# Properties predicted by machine learning for real and hypothetical materials

ML-r2SCAN+rVV10 run on monoclinic GdV (001) (space group C2/m, no. 12) finished: work function = 3.09 eV